formula & space group & system & theory & remark & result \\
\hline
amorphous InTe$_3$ & - & - & ML-r2SCAN+rVV10 & a learned potential made the glass & volumetric mass density 5.75 g/cm3 \\
orthorhombic TbNiZn$_2$ & Cmcm, orthorhombic & - & ML-r²SCAN & - & bulk resistivity at room temperature 28.5 μΩ·cm \\
junction between BaZrO$_3$ and AgTa$_{0.25}$Nb$_{0.75}$O$_3$, strained to SrTiO$_3$ (001) & - & - & an ML model of a dielectric-dependent hybrid with spin–orbit coupling & this method failed a lab check & band offset VBM(first layer) − VBM(second layer) -1.01 eV \\
orthorhombic CdMn$_4$Se$_4$S & Imm2, orthorhombic & - & ML-r²SCAN & - & static k value 8.6 \\
orthorhombic CaLaAl$_3$Se$_7$ & Cmm2, orthorhombic & $\mathrm{V_{Al}}$ defect & ML-r2SCAN with HSE06 band edges & further charges may be stable & donor level (+/0) above E$_v$ 0.90 eV \\
orthorhombic RaCO$_3$ & Pnma, orthorhombic & $\mathrm{V_{O}}$ defect & ML-HSE & further charges may be stable & acceptor level (0/−) above E$_v$ 5.95 eV \\
RhO2 on Si(110), with segregated Y & - & - & ML-r2SCAN with HSE06 band edges & this method failed a lab check & φ$_{Bn}$ 0.56 eV \\
P6$_3$/mmc BN(0001)/Pnma BeAl$_2$O$_4$(010) & - & - & ML-r2SCAN+rVV10 with HSE06 band edges & - & band offset VBM(film) − VBM(substrate) 1.95 eV \\
orthorhombic Sc$_6$Pd$_4$Pt$_2$O$_{21}$ & Cmc2$_1$, orthorhombic & temperature: 300 & ML-r²SCAN & - & Tr(κ$_L$)/3 of the isotopically pure material at 300 K (BTE, r2SCAN functional) 9.1 W/(m K) \\
PtSe$_2$ monolayer contacted by Ag(110) & - & - & ML-r2SCAN+rVV10 & - & unrelaxed work of separation W$_{sep}$ 0.93 J m⁻² \\
amorphous Al–Hf–Nb–O (29.1 at.% Al, 6.4 at.% Hf, 2.3 at.% Nb and 62.2 at.% O) & - & - & ML-r²SCAN & a learned potential made the glass & ε$_s$ 11.3 \\
rhombohedral RbClO$_3$ (11-23) surface & R3m, rhombohedral & - & ML-r²SCAN & - & ionization energy 6.42 eV \\
tetragonal Co$_3$Sn$_3$Mo$_2$H$_6$O$_{18}$ & I-4m2, tetragonal & - & ML-r2SCAN+rVV10 & - & compression modulus 100 GPa \\
junction between Ba$_{0.5}$Sr$_{0.5}$Zr$_{0.75}$Hf$_{0.25}$O$_3$ and KNbO$_3$, strained to Ba$_{0.5}$Sr$_{0.5}$Zr$_{0.75}$Hf$_{0.25}$O$_3$ (001) & - & - & an ML model of a dielectric-dependent hybrid with spin–orbit coupling & this method failed a lab check & band offset CBM(second layer) − CBM(first layer) -2.30 eV \\
monoclinic CaGa$_2$O$_4$ & P2$_1$/m, monoclinic & $\mathrm{N_{O}}$ defect & ML-HSE & further charges may be stable & donor level (+/0) above E$_v$ 0.99 eV \\
triclinic Li$_2$Cu$_2$TeS$_2$O$_4$ & P-1, triclinic & - & ML-r²SCAN & - & G-modulus 25.4 GPa \\